These calculated values have been blurred a little, so none is exact.

The approximate r2SCAN with HSE06 band edges value of the p-type barrier height for the Hf3Si2/gallium arsenide (110) metal-semiconductor junction (remark: this method failed a lab check: a barrier's change between two contacts on one III–V crystal; this method failed a lab check: a barrier's change between two nitrides or other such compounds on Si or Ge) is 0.36 eV.
According to approximate r2SCAN with HSE06 band edges, the p-type barrier height for TiNi2Ga on O-terminated diamond(110) (remark: this method failed its lab check) equals about 2.3 eV.
The approximate r2SCAN+rVV10 with HSE06 band edges result for the valence band lineup (Bi2Se3 measured from In2Se3-tet) of a vertical In2Se3-tet/bismuth selenide heterostructure of monolayers (remark: unreliable, as it has next to no gap; this method failed a lab check: barrier for holes) is -0.99 eV.
System: interfacial Al occupying Ga or In lattice sites in the In0.5Ga0.5As/InP(001) heterostructure (2D concentration of 1.43×10¹⁴ atoms per cm²); functional: approximate hybrid DFT (HSE06); change in the band discontinuities ΔE_v and ΔE_c (In0.5Ga0.5As minus InP): about 0.0 eV.
[approximate DFT (r2SCAN)] The charge-state transition level (+1/-1) referenced to the VBM for the Ta–Sr complex (Ta_Hf–Sr_Hf) in o-HfO2 (#29) (remark: the host may rearrange around Sr_Hf–Ta_Hf(+1)) is about -0.1 eV.
We report the approximate r2SCAN+rVV10 with HSE06 band edges valence band lineup (IrP3 measured from LaOCl) for Im-3 iridium triphosphide (100) grown on P4/nmm lanthanum oxychloride (001) as 2.5 eV.
In this work, the pairing energy for neutral defects (positive = bound) for Te on As's site next to interstitial H in zinc-blende GaAs (F-43m) at the approximate hybrid DFT (HSE06) level is about 1.44 eV.
We consider W migration by the interstitial mechanism in Ge (Fd-3m, diamond-cubic, charge +1, unpaired electrons: 1) (remark: The search reached its limit of time before it had tried every likely hop, so a lower path is likelier than usual; If the spin changes on the way, to 3 unpaired electrons, the barrier in r2SCAN in the smaller cell could be as low as 0.66 eV), for which the approximate DFT (r2SCAN) energy barrier for three-dimensional migration is 0.9 eV.
With approximate DFT (r2SCAN), the max. E_TS over solute jumps for the Mo–vacancy pair moving on the Ni sublattice in cubic Ni (#225, fcc) is 1.3 eV.
Density functional theory with approximate hybrid DFT (HSE06) puts the pairing energy for neutral defects (positive = bound) for the N–As complex (N_O–As_Si) in alpha-quartz SiO2 (#154) at about 3.81 eV.
The predicted dopant–vacancy binding energy (positive for a bound pair) for Cr migration by the vacancy mechanism in Pt (Fm-3m, fcc, on Pt's site, paired with a vacancy of Pt) (remark: In r2SCAN the guest polarises the host, so that the supercell has 14 Bohr magnetons at the lowest form, and 8 at the saddle), using approximate DFT (r2SCAN), is -0.03 eV.
We consider ZrSSe on MoSTe (remark: unreliable, as it has next to no gap), for which the approximate r2SCAN+rVV10 with HSE06 band edges conduction band lineup (ZrSSe measured from MoSTe) is about -1.23 eV.
The short answer is that the approximate PBE0 charge-state transition level (-1/-2) referenced to the VBM for the Ta–C complex (Ta_Hf–C_O) in monoclinic HfO2 is about 5.91 eV.
For reference, the approximate r2SCAN+rVV10 with HSE06 band edges conduction band lineup (Pb3O4 measured from ZrSiO4) for Pbam red lead (110) grown on I41/amd zirconium silicate (100) is about -2.55 eV.
In this work, the charge-state transition level (-1/-2) referenced to the VBM for La on Al's site next to a vacancy of O in alpha-Al2O3 (R-3c) at the approximate hybrid DFT (HSE06) level is about 7.68 eV.
The approximate r2SCAN+rVV10 with HSE06 band edges result for the n-type barrier height of Pm-3m Pd3Sn(110) on F-43m boron arsenide (110) (remark: this method failed a lab check: a barrier's change between two metals on one substrate) is 1.90 eV.
For a system consisting of an oxygen–indium divacancy (V_O–V_In) in bixbyite In2O3 (remark: the host may rearrange around v_In–v_O(+2)), the approximate DFT (r2SCAN) pairing energy for V_In^× + V_O^•• -> (V_In-V_O)^•• (positive = bound) is 1.47 eV.
With approximate DFT (r2SCAN), the impurity transfer energy from bulk GaAs to bulk In0.5Ga0.5P for C in place of As or P at the interface of In0.5Ga0.5P on GaAs(001) (1.56×10¹⁴ per cm²) is 0.25 eV.
